Estimated by a model fitted to DFT

Crystal	Space group	System	Theory	Result
β-Ga2O3	-	substitutional W on the Ga sublattice next to interstitial H	ML-predicted HSE06	binding energy with the Fermi level at mid-gap -0.62 eV
zircon-type HfSiO4	-	aluminum at a hafnium site next to sodium on the hafnium site	estimated HSE06	energy gain upon Al_Hf(-1) + Na_Hf(-1) → Al_Hf–Na_Hf(-2) 0.56 eV
diamond cubic Si	Fd-3m	Pd on Si's site next to interstitial Si	ML-HSE06	association energy for Pd_Si(-1) + Si_i(0) → Pd_Si–Si_i(-1) 2.36 eV
4H-SiC	-	O on C's site next to interstitial Ni	ML-HSE06	reaction energy gain for O_C(0) + Ni_i(-1) → O_C–Ni_i(-1) 1.39 eV
m-HfO2	-	nearest-neighbor pair of a sodium atom occupying a hafnium site and iron at a hafnium site	estimated HSE06	binding energy of the complex formed via Fe_Hf(0) + Na_Hf(0) → Fe_Hf–Na_Hf(0) 0.79 eV
bixbyite In2O3	Ia-3	complex of chlorine at an oxygen site and gallium on the indium site	ML-estimated HSE06	binding energy (positive if they attract) (between neutral defects) 0.41 eV
wurtzite GaN	P63mc	1NN complex of an extra N atom between lattice sites with an extra Li atom between lattice sites	ML-HSE06	reaction energy gain for Li_i(+1) + N_i(0) → Li_i–N_i(+1) 0.52 eV
wurtzite AlN	P63mc	nearest-neighbor pair of Y on the Al site and O in place of one N atom	surrogate HSE06	fixed-charge binding energy for O_N(+1) + Y_Al(0) → O_N–Y_Al(+1) 0.54 eV
crystalline InGaZnO4, with Ga and Zn ordered in rows	-	Fe_In-Be_i complex	ML-HSE06	binding energy (positive if they attract) (Fe_In(0) + Be_i(+2) → Fe_In–Be_i(+2)) 0.18 eV
monoclinic ZrO2	-	substitutional P on the Zr sublattice next to Sr substituting for Zr	surrogate HSE06	binding energy (positive if they attract) (P_Zr(+1) + Sr_Zr(-2) → P_Zr–Sr_Zr(-1)) 1.19 eV
alpha-quartz SiO2	P3221	extra Cu atom between lattice sites immediately neighbouring the Re-on-Si substitution	ML-estimated HSE06	binding energy (positive if they attract) (Re_Si(+2) + Cu_i(+2) → Re_Si–Cu_i(+4)) -2.11 eV
SiGe, ordered as zinc blende (the real alloy is random)	-	C substituting for Si and an extra Cr atom between lattice sites side by side	estimated HSE06	complex binding energy with E_F at the valence band's top 0.19 eV
β-Si3N4	-	Ba_Si-C_i complex	ML-predicted HSE06	energy released by the reaction Ba_Si(-1) + C_i(0) → Ba_Si–C_i(-1) 2.36 eV
rhombohedral perovskite LaAlO3	-	one Sb atom in place of a host La atom adjacent to one Co atom in an interstitial position	ML-HSE06	stabilization energy of the pair in Sb_La(+2) + Co_i(+3) → Sb_La–Co_i(+5) -0.35 eV
α-Al2O3	R-3c	I substituting for O paired with a single Mo atom replacing Al at nearest-neighbour distance	ML-predicted HSE06	binding energy of the pair in charge state -3 1.67 eV
rutile GeO2	-	In on Ge's site next to N on O's site	ML-HSE06	binding energy (positive if they attract) (In_Ge(-1) + N_O(+3) → In_Ge–N_O(+2)) 1.7 eV
zinc-blende CdTe	-	Ca in place of one Cd atom next to Ti in place of one Cd atom	ML-HSE06	energy lowering upon pairing, Ca_Cd(0) + Ti_Cd(+1) → Ca_Cd–Ti_Cd(+1) 0.07 eV
diamond	-	P on C's site next to Sc on C's site	surrogate HSE06	fixed-charge binding energy for P_C(+1) + Sc_C(+1) → P_C–Sc_C(+2) -0.35 eV
hexagonal La2O3	P-3m1	1NN complex of one Mo atom in place of a host La atom with a vacancy on the La sublattice	ML-HSE06	binding energy (positive if they attract) (Mo_La(-2) + v_La(-3) → Mo_La–v_La(-5)) -0.59 eV
tetragonal SrTiO3	I4/mcm	substitutional Si on the O site in the first coordination shell of a single Zn atom replacing Sr	estimated HSE06	charge-conserving binding energy for Si_O(+6) + Zn_Sr(+1) → Si_O–Zn_Sr(+7) 1.29 eV
wurtzite ZnO	P63mc	Se on the O sublattice directly beside the Na_Zn substitutional defect	estimated HSE06	neutral binding energy 1.08 eV